Properties predicted by machine learning for real and hypothetical materials

With an ML model of a dielectric-dependent hybrid+SOC, we obtain for the β-Al0.5In0.25Ga1.25O3/β-Al1.25In0.5Ga0.25O3 heterojunction (substrate: β-Al0.75Ga1.25O3(−201)) (remark: this method failed a lab check) a conduction band offset (β-Al1.25In0.5Ga0.25O3 relative to β-Al0.5In0.25Ga1.25O3) of 0.3 eV.
Calculations on Sc14Ti28Cu22Ni4Au7 (space group Amm2, orthorhombic) with ML-r2SCAN yield an estimated band gap of 0.0 eV.
With ML-r2SCAN+rVV10, we obtain for InGeBi (space group Pnma, orthorhombic) a ΔE_f of 0.1 eV per atom.
Calculations on crystalline Mo3Ta on a-ZrO2, with 4.5 interfacial O atoms per nm² with ML-r2SCAN (remark: a learned potential made the glass; this method failed a lab check) yield an effective work function of 4.1 eV.
With ML-r2SCAN+rVV10 with HSE06 band edges, we obtain for Pt3Sn (111) on top of BaO-terminated BaZrO3 (001) an E_c − E_F at the interface of 2.2 eV.
With ML-r2SCAN+D3, we obtain for Ge21Sb13Si15Te51 glass (remark: a learned potential made the glass) a formation energy E_f of 0.1 eV per atom.
Calculations on a lithium atom occupying a mercury lattice site (LiHg) in ordered Mg0.75Hg0.25O (space group Cmmm, orthorhombic) with ML-DD-RSH-CAM (remark: further charges may be stable) yield a (0/1-) defect level above the top of the valence band of 1.0 eV.
With ML-r2SCAN, we obtain for Zn3Ta on a-HfO2 (remark: a learned potential made the glass) a work of separation with slabs frozen at the interface geometry of 1.2 J/m².
With ML-r2SCAN+rVV10, we obtain for P-4m2 InGaP2(112) [zincblende (110)] on R-3 La4Ti3O12(0001) (remark: this method failed a lab check) a work of separation of 0.8 J/m².
Calculations on Ti0.59Hf0.3Al0.11O1.945 glass with ML-r2SCAN (remark: a learned potential made the glass) yield an ε(0) of 23.
Calculations on an arsenic-site vacancy (VAs) in Sb2AsS2 (space group C2/m, monoclinic) (in the growth environment that most promotes this defect) with ML-r2SCAN+rVV10 with HSE06 band edges (remark: further charges may be stable) yield a defect formation energy E^f for a mid-gap Fermi level of 1.2 eV.
With ML-HSE06, we obtain for the (11-2) HfWO5 surface (space group C2/c, monoclinic) (from the bulk band edges) an ionization potential of 8.8 eV.